Approximate values from a learned model for real and hypothetical materials:

With ML-r²SCAN+rVV10, we obtain for CsAu₂S₃ (R3̄m) a hole effective mass of 1.85 m0.

With ML-r²SCAN, we obtain for the Zr₉Re₄B (101̄2) surface (P6₃/mmc) a work function φ of 3.43 eV.

With ML-r²SCAN+rVV10, we obtain for CaCd₂BiAs (P3m1) a hole effective mass of 0.257 m0.

With ML-r²SCAN, we obtain for amorphous SiO2/HfO2 with an oxide layer of 50% Ce and 50% Nb (remark: a learned potential made the glass; this method failed a lab check; the HfO2 is largely crystalline) a change in threshold voltage of -0.437 V.

With ML-r²SCAN+rVV10, we obtain for CaTh2S5 (P3) a me* of 1.20 m0.

With ML-r²SCAN, we obtain for La₂NbSi₂ (P4/mbm) a ρ(300 K) of 140 μΩ cm.

Calculations on Si0.9375Sn0.0625/Si0.8125Ge0.1875 on Ge(001) with ML-HSE06 + spin-orbit coupling (remark: this method failed a lab check) yield a valence band lineup (Si₀.₉₃₇₅Sn₀.₀₆₂₅ measured from Si₀.₈₁₂₅Ge₀.₁₈₇₅) of -0.03 eV.

With ML-r²SCAN+rVV10, we obtain for (Al₂O₃)₀.₇₀₉(SiO₂)₀.₂₃₉(SrO)₀.₀₅₁ glass (remark: a learned potential made the glass) a ΔE_form of -3.18 eV atom⁻¹.

Calculations on CsDy₃TiSbAsS₈ (P6₃) with ML-r²SCAN yield a bulk elastic modulus of 36.9 GPa.

With ML-r²SCAN, we obtain for CuBePbSe4 (I4/mmm) a plasma frequency of 3.11 eV.

Calculations on SrSbSOF (C2/c) with ML-DD-r²SCANH with spin-orbit coupling yield a predicted Eg of 3.20 eV.

With ML-r²SCAN+rVV10, we obtain for Li₂MgTiS₄ (P2₁2₁2₁) a predicted Eg of 2.14 eV.

With ML-r²SCAN, we obtain for PuPtGe₃ (Cmmm) a bulk elastic modulus of 106 GPa.

Calculations on K₉Ti₅ON₉ (Pmc2₁) with ML-r²SCAN (remark: without LO-TO splitting) yield a highest phonon wavenumber at q = 0 (without LO–TO splitting) of 895 cm^-1.

With ML-r²SCAN with HSE06 band edges, we obtain for vanadium substituting for Ge in GePbSi₂O₇ (C2) (remark: further charges may be stable) a trap level Et − Ev (+1/0) of 1.55 eV.

With ML-HSE, we obtain for Rb6HfSe8 (Fm-3m) a predicted Eg of 1.90 eV.